Machine-learning estimates, not calculations

compound & method & remark & work of separation [J/m²] \\
\hline
film of LaCuO$_{3}$(10-14) on SiGe(110) & ML-estimated r2SCAN+rVV10 & this method failed a lab check: work of separation & 3.67 \\
film of Fe$_{3}$O$_{4}$(100) on Rb$_{2}$Se(110) & ML-estimated r2SCAN+rVV10 & this method failed a lab check: work of separation & 0.77 \\
film of hexagonal CdSe(0001)B on CaI$_{2}$(0001) & ML-estimated r2SCAN+rVV10 & - & 0.26 \\
film of Ta$_{2}$Se(001) on Ge(111) & ML-estimated r2SCAN+rVV10 & this method failed a lab check: work of separation & 0.64 \\